Compound; Space group; Method; Formation energy per atom [eV/atom]
YSc2ZnN; P4/mmm; ML-r²SCAN; -1.02
Ca2PbO; Cmcm; ML-GGA-PBEsol; -1.74